# Values estimated by a neural network (not simulated directly)

[ML-r2SCAN] HfN on InGaP2(001): interfacial energy γ = 1.06 J/m²
[ML-r2SCAN+rVV10] non-crystalline HfO2-TiO2-La2O3 (molar ratio 54.7:33.5:11.7) (remark: a learned potential made the glass): Young's modulus (Y) = 120 GPa
[ML-r2SCAN] orthorhombic Cu2 P1 Se3 (No. 58): high-frequency dielectric constant = 10.4
[ML-r2SCAN+rVV10] La2O3(0001) with a CoAl(110) overlayer (remark: this method failed a lab check): work of separation = 1.18 J/m²
[ML-r2SCAN+rVV10] non-crystalline HfO2-Al2O3-ZrO2 (molar ratio 66.7:17:16.4) (remark: a learned potential made the glass): formation energy per atom (E_form) = -3.59 eV atom⁻¹
[ML-r2SCAN+rVV10] triclinic Cd3 Ge30 H20 N14 S12 (No. 2): effective mass of holes = 2.86 mₑ
[ML-r2SCAN with HSE06's shift] amorphous Si71C29 oxynitride with 5% N (remark: a learned potential made the glass; this method failed a lab check): estimated optical band gap (Tauc) = 6.28 eV
[ML-r2SCAN+rVV10] bilayer WFeI5 (remark: this method failed a lab check): work of separation = 0.222 J/m²
[ML-r2SCAN+rVV10] IrO2(110) [P4_2/mnm] deposited on ScPO4(110) [I4_1/amd] (remark: this method failed a lab check): work of separation = 1.27 J/m²
[ML-r2SCAN+rVV10] non-crystalline SnO2-In2O3-TeO2 (molar ratio 59:15.6:25.4) (remark: a learned potential made the glass): Young's modulus (Y) = 99 GPa
[ML-r2SCAN+rVV10] non-crystalline Si0.86Ca0.08B0.06O0.68N0.8 (remark: a learned potential made the glass): Young's modulus (Y) = 149 GPa
[ML-r2SCAN+rVV10 with HSE06 band edges] AgTaF6(001) [P4_2/mcm]/Al2O3(0001) [R-3c]: valence-band offset (film minus the substrate) = -1.15 eV